# Surrogate-model predictions (not simulated directly)

Crystal	Space group	System	Functional	Remark	Result
La6Sn2Ge2Te4S	P-3m1	-	ML-r2SCAN+rVV10	-	reflectance (550 nm) 34 %
LaRu2P (lanthanum ruthenium phosphide)	Cmcm	-	ML-r2SCAN	-	elastic constant (C44) 63 GPa
CsIBr	C2	-	ML-r2SCAN+rVV10 shifted to the HSE06 gap	-	direct absorption at 589 nm 0 per μm
CoIn4	Im-3m	(100) surface	ML-r2SCAN	-	tensile surface stress averaged over directions 0.2 N/m
ZnHfN2 (zinc hafnium nitride)	P3m1	-	ML-r2SCAN	-	largest longitudinal e 1.9 C/m²
NaGaCd2Br6 (sodium gallium cadmium bromide)	R3	-	ML-r2SCAN+rVV10	-	electron mass (in the ab plane) 0.5 m_e
TaCr2	Fd-3m	-	ML-r2SCAN	-	mean sound speed 3.0 km/s
Sr5Ga2Sb	I4/mcm	-	ML-r2SCAN	-	volume 35 Å³ per atom
Rb2InGaF6 (rubidium indium gallium fluoride)	R-3	-	ML-r2SCAN shifted to the HSE06 gap	-	refractive index at 589 nm 1.6
ZnCo3F8 (zinc cobalt fluoride)	C222	-	ML-r2SCAN+U	-	vibrational free energy (1000 K) -288 meV/atom
K3PO3S	R3c	-	ML-r2SCAN shifted to the HSE06 gap	-	efficiency of an ideal solar cell 0.5 μm thick by direct absorption 0 %
amorphous Y75Zr15Ti6Al4 oxide	-	-	ML-r2SCAN+rVV10	a learned potential made the glass	mean bond length 2.24 Å
intermetallic SmPt2In	Fm-3m	-	ML-r2SCAN	-	universal anisotropy index 0.6
HfNi7P2 (hafnium nickel phosphide)	I4/mmm	-	ML-r2SCAN	-	elastic constant (C13) 164 GPa
AgRbHgBr4 (silver rubidium mercury bromide)	P21/m	-	ML-r2SCAN+rVV10 shifted to the HSE06 gap	-	estimated onset above band gap 0.13 eV
intermetallic ZrAg3In	Cmcm	-	ML-r2SCAN	-	absorption of a small sphere in water (400 to 700 nm) 16 μm²/μm³
NaSr2IO6	Fm-3m	-	ML-r2SCAN	-	vibrational free energy (50 K) 61 meV/atom
La4BiBa2S (lanthanum bismuth barium sulfide)	P2/m	-	ML-r2SCAN+rVV10	-	interband ε2 (1.25 eV) 19
intermetallic Y2Zn2Ga3	Cmcm	-	ML-r2SCAN	-	rms Fermi velocity 5.4 ×10⁵ m/s
LaIr6GeP3	P-6m2	-	ML-r2SCAN	-	volume 15 Å³ per atom
Ba8Pt3Te (barium platinum telluride)	R-3m	-	ML-r2SCAN+rVV10	-	cohesive energy 4.1 eV/atom
Na5Cu2Ag7As2S12	R-3m	-	ML-r2SCAN	-	mean sound speed 2.0 km/s
SnO2 (100) on GaSb (100)	-	-	ML-r2SCAN+rVV10 with HSE06 band edges	-	conduction offset (film less substrate) -1.1 eV
SrSb2S4	P21/c	-	ML-r2SCAN+SOC	-	conduction spin splitting coefficient α 0.000 eV Å
Mg8Au3Sc2	Cmmm	-	ML-r2SCAN	-	highest plasma frequency 4.3 eV
Ca4Ru3O10 (calcium ruthenium oxide)	Pnma	-	ML-r2SCAN	-	Debye temperature of the mean phonon frequency 632 K
K12Lu3AlF24 (potassium lutetium aluminum fluoride)	Pmn21	-	ML-r2SCAN	-	Poisson ratio 0.29
EuTl2	P63/mmc	-	ML-r2SCAN	-	plasmonic quality −ε1/ε2 at 633 nm 0.2
intermetallic SrNbRh2	P4/mmm	-	ML-r2SCAN	-	resistivity times mean free path along worst axis 19 ×10⁻¹⁶ Ω m²
MoSeS	P-6m2	S on the Mo site	ML-HSE06	further charges may be stable	transition level below conduction band (+1/0) 0.7 eV
Sr3YMg12GaCu6	P42/mnm	-	ML-r2SCAN	-	interband ε2 (1.5 eV) 21
intermetallic YScRh	Pnma	-	ML-r2SCAN	-	absorption of a small sphere in water (700 to 1350 nm) 6.0 μm²/μm³